Estimates, from a fitted model

Columns: ML-estimated elastic constant c11 [gigapascals]; ML-estimated formation enthalpy [eV/atom]; ML-estimated Young's modulus [GPa]; ML-estimated thermal expansion coefficient [ppm/K]; ML-estimated average volume per atom [Å³]
Ta0.96Mn2.04 is 284 -0.15 260 12 13.30
BeMg0.58Ta0.42O3 is 307 -3.06 250 7.7 9.46
Ir4In12Ce is 155 -0.37 120 12 21.9
GaIn3Ca9As10 is 89 -1.02 70 15 25.1
Pr4TlFeSi4O17 is 191 -3.09 140 6.5 13.15
Sr0.94Mn0.48Te1.52O6 is 169 -1.86 120 11 13.24
NbK2Ge2B2 is 110 -0.29 70 20 21.0
Ge3BiI15 is 20.2 -0.32 16 29 42.4
Li0.1GaO1.88S0.12 is 187 -2.16 150 9 11.16
Ag0.98Sr0.02 is 122 -0.02 80 19 17.60
BSbO4 is 199 -2.02 150 7.7 11.00
Ca0.12Al1.98Si3Mn1.93Fe0.47Ni0.5O12 is 315 -2.88 240 6.1 9.76
SrNi0.6Nb0.4O3 is 242 -2.58 170 11 11.94
Fe2In5AsS12 is 69 -0.63 53 12 22.2
ordered Cs0.5K0.5Cl (space group Fm-3m) is 37.2 -2.27 21 40 35.3
Al0.8Co2.528Ni3.792Pt0.88 is 264 -0.22 200 13 11.69
Cu0.96Au0.04 is 175 -0.01 130 16 11.99
Ta0.98Zr0.02C0.996 is 734 -0.75 509 6.9 11.02
Co2Al0.13Fe0.87NbO6 is 289 -2.03 170 9 10.59
BaNb2O9Pb3 is 123 -2.31 100 10 15.40
CdMn3Se4 is 61 -0.78 34 4.1 25.5
Ti2Se2In2O5 is 196 -2.17 110 9 15.63
Al0.8Co5.056Ir1.264W0.88 is 363 -0.18 340 9 12.05
Cs3FeCl5 is 27.6 -1.95 19 30 33.6